Predictions of a model fitted to DFT (not simulated directly)

compound & space group & functional & remark & result \\
\hline
tetragonal Hf-Au-Sn compound Hf$_3$Au$_4$Sn$_4$ & I$\bar{4}$2m & ML-r2SCAN & - & electron effective mass m* 0.51 m₀ \\
interface of Zn$_{0.875}$Cd$_{0.125}$Se with Cd$_{0.25}$Mg$_{0.75}$S (substrate: Zn$_{0.875}$Cd$_{0.125}$Se(001)) & - & ML-HSE06+SOC & this method failed a lab check & conduction band offset (Cd$_{0.25}$Mg$_{0.75}$S relative to Zn$_{0.875}$Cd$_{0.125}$Se) 0.30 eV \\